Learned estimates of DFT results for possibly hypothetical materials (not calculations):

Task: estimate the ML-HSE06 with spin–orbit coupling result for InAs0.125P0.875/AlAs0.625Sb0.375 on In0.375Al0.625As(001) (remark: this method failed a lab check).
Answer: conduction band discontinuity ΔEc (positive if higher in AlAs₀.₆₂₅Sb₀.₃₇₅) 0.59 eV